crystal, symmetry, functional, CBM effective mass [m_0]
Be₂Te₂O₅Cl₂, P-1, ML-DFT-r2SCAN, 1.85
Ga₂Na₂GeO₇, P2₁, ML-DFT-r2SCAN, 0.68